Estimates, from a fitted model

Columns: ML-estimated elastic stiffness c_11 [GPa]; ML-estimated melting point [K]; ML-estimated volume per atom [Å³]; ML-estimated total thermal conductivity [W/(m K)]; ML-estimated Debye characteristic temperature [K]
SrZn(ZrO3)2 | 270 2100 12.58 2.40 491
Nb2CoPb3O9 | 170 1500 13.28 1.35 327
Ti0.9Cr0.1 | 160 1600 16.95 10.6 342
Fe0.8Mn0.2 (Fm-3m) | 190 1600 12.09 27.7 439
BeKSb | 90 1200 27.5 8.6 281
BaCs3Cl4F13 | 22 460 21.4 0.57 147
GeO (P63/mmc) | 100 990 15.36 6.6 357
V0.29Mn0.71 | 180 1500 12.47 9.2 441
MnAlP2 | 140 1500 17.46 8.6 411
Tl4CaN2O12 | 100 890 13.72 1.14 234
Mn2Ho2Se | 110 1700 21.4 2.39 262
SMo (Pm-3m) | 240 1600 15.97 17.9 380
Ni1.52N1.52Al0.88Ta0.08 | 330 1500 9.97 15.8 513
ordered Cs0.5K0.5Cl | 38 920 34.9 1.38 176
Fe0.41Pd0.59 | 240 1500 13.92 55 331
NiCsBrCl2 | 36 1000 27.4 0.83 164
Mn0.8Tl2.2 | 53 690 24.1 9.3 121
Mg2Pb0.97In0.03 | 71 820 26.6 3.60 259
SbS | 48 870 25.5 1.44 202
Mo3Sb6.3Te0.7 | 180 1500 22.3 3.66 283
NbNi2 | 270 1700 13.07 49.5 402
BaBrCl | 55 1100 31.3 1.05 197
AgAl0.15Ga0.85S2 | 90 1200 21.2 0.83 256
ZrTe2O8 | 260 1500 12.31 5.6 489
SnMg2GeSe5 | 75 1100 24.7 0.90 230
Y2Ca5 | 35 1000 40.0 17.1 225
CoS3 | 190 1100 15.52 8.1 485
MnIO2 | 90 1200 17.83 2.35 235
CuK2Sb3F19 | 38 660 15.10 1.50 226
Al2.9285Ni2.0495Fe0.0211Co0.0009 | 260 1600 13.55 73 583
W6Ir3Ta2O29 | 240 1500 13.23 3.00 349
Ta2S5 (P42/nmc) | 80 1400 21.9 4.11 227